Estimates, from a fitted model

# ML-estimated heat of formation [eV/atom]; ML-estimated Debye temperature θ_D [K]; ML-estimated melting point T_m [kelvins]
YLi is 0.02 260 959
Sb6Ge5 [Ibam] is 0.03 230 635
GaOF [Fddd] is -2.60 530 1669
Ir2LaLi4NaO8 is -1.95 390 1370
CdNaF3 is -2.62 330 1107
H4BrP is -0.27 250 341
Nd0.85Pr0.15CoO2.982 is -2.59 480 1982
Sn4Sr5 is -0.68 200 1362